crystal, symmetry, case, method, remark, result
"Si/ZnSeTe (Te content 31.25%), strained to GaAs0.875P0.125 (001)", -, -, ML-HSE06 + SOC, this method failed a lab check, barrier height for holes going from Si to ZnSe0.6875Te0.3125 0.2 eV
cubic La2Hf2O7 (110)/tetragonal Ba2SnO4 (001) heterointerface, -, -, ML-r2SCAN+rVV10 with HSE06 band edges, -, barrier height for holes going from La2Hf2O7 to Ba2SnO4 -0.6 eV
glassy W0.76Sr0.24O1.9N0.42, -, -, ML-r2SCAN with HSE06's shift, a learned potential made the glass; this method failed a lab check, estimated optical band gap (Tauc) 3.7 eV
ThZrV5InRh2, P-42m, -, ML-r2SCAN meta-GGA, -, estimated energy gap 0.0 eV
CaN2, I4/mmm, "neutral N vacancy, N-rich", ML-r2SCAN meta-GGA, -, ΔEf 1.0 eV
Bi (0001)/monolayer α-In2Se3 (tetrahedral In down), -, -, ML-r2SCAN+rVV10 with HSE06 band edges, this method failed a lab check, Ec − EF at the interface 0.3 eV
amorphous Ge30Te34S29Se7, -, -, ML-r2SCAN+rVV10, a learned potential made the glass, ΔEf -0.1 eV atom⁻¹
"C2/c NdB3O6(10-1) on Fd-3m Ge(110), fit 2", -, -, ML-r2SCAN+rVV10 with HSE06 band edges, 4f levels left out, barrier height for holes going from NdB3O6 to Ge -3.6 eV
Y3Si(211) surface, P4_2/n, -, ML-r2SCAN meta-GGA, -, E_surf 1.2 J m-2
orthorhombic MgSiN2 (100)/rhombohedral BaTiO3 (11-20) heterointerface, -, -, ML-r2SCAN+rVV10 with HSE06 band edges, -, barrier height for holes going from MgSiN2 to BaTiO3 1.8 eV
calcium zinc oxysulfide (CaZnOS), P6_3mc, -, ML-r2SCAN meta-GGA, -, hole effective mass 1.1 m_e
glassy ZrO2-HfO2-TiO2 (molar ratio 72:17:11), -, -, ML-r2SCAN meta-GGA, a learned potential made the glass, εs 24
BeTiN2(120) surface, Pna2_1, -, ML-r2SCAN meta-GGA, -, r²SCAN ΔE_ads(H) -0.6 eV
Ca16Sn15SiO48, P-1, -, ML-r2SCAN meta-GGA, -, formation energy per atom -2.5 eV atom⁻¹
Ag4CeTe4, I-42m, -, ML-r2SCAN+rVV10, without LO-TO splitting, highest optical phonon frequency at Γ 169 cm-1
bilayer RaSb2F12, -, -, ML-r2SCAN+rVV10, this method failed a lab check, separation energy per unit area 0.28 J m-2
La3Sc3Zn6Ga8SbRh5, R3m, -, ML-r2SCAN meta-GGA, -, plasma energy 2.9 eV
Mg2Ag5In3, C2/m, -, ML-r2SCAN meta-GGA, -, plasma energy 6.4 eV
Zn4Sn5Bi6Te, F-43m, -, ML-HSE06 hybrid DFT, -, estimated energy gap 0.0 eV
Cs2K2V2Pt5OF4, C2/c, -, ML-r2SCAN+U, -, formation energy per atom -1.7 eV atom⁻¹
Bi3Zn2Sn4, C2/m, -, ML-r2SCAN meta-GGA, -, plasma energy 5.8 eV
Fe5Sb2Te2, P4_2/m, -, ML-HSE06 hybrid DFT, -, estimated energy gap 0.0 eV
"cubic YH2 (111)/cubic K (110), coincidence cell 2", -, -, ML-r2SCAN+rVV10, this method failed a lab check, work of separation per unit area 0.4 J m-2
P-6m2 WC(10-10) on I41/amd ZrSiO4(110), -, -, ML-r2SCAN+rVV10 with HSE06 band edges, this method failed a lab check, Ec − EF at the interface 2.4 eV
Cs2PtBrCl3, P2, -, ML-HSE06 hybrid DFT, -, estimated energy gap 3.5 eV
PtBe4Al, Imm2, -, ML-r2SCAN meta-GGA, -, plasma energy 4.7 eV
zirconium triselenide (ZrSe3), P2_1/m, Sb substitutional on Se, ML-r2SCAN+rVV10 with HSE06 band edges, further charges may be stable, transition level ε(+/0) measured from the VBM 0.4 eV
Sb (0001)/monolayer SnSe2, -, -, ML-r2SCAN+rVV10 with HSE06 band edges, this method failed a lab check, Ec − EF at the interface 0.1 eV
SrBiO4, Cmc21, -, ML-HSE06 hybrid DFT, -, formation energy per atom -1.4 eV atom⁻¹
Ho3AlO6, R-3, at T = 300 K, ML-r2SCAN meta-GGA, -, isotope-pure lattice thermal conductivity (LTC) 11 W/(m·K)
zinc orthostannate (Zn2SnO4), Imma, H interstitial defect, "an ML model of the study of a defect (r2SCAN, against HSE06's band edges)", further charges may be stable, "formation energy of the defect with the Fermi level at mid-gap, under growth conditions that favour it 0.0 eV"
orthorhombic YCuS2 (100)/tetragonal InGaP2 (100) [zincblende (110)] heterointerface, -, -, ML-r2SCAN+rVV10 with HSE06 band edges, -, barrier height for holes going from YCuS2 to InGaP2 -0.8 eV